Rough figures, taken from calculations and perturbed at random

We ran approximate HSE06 on Sc on Hf's site next to Si on Hf's site in polar orthorhombic HfO2 (Pca21) and found that its binding energy for all-neutral constituents is 0.46 eV.
We ran approximate HSE06 on gallium in place of one silicon atom beside a B_Si substitution in 4H-SiC and found that its binding energy of the complex formed via B_Si(0) + Ga_Si(-1) → B_Si–Ga_Si(-1) is 0.58 eV.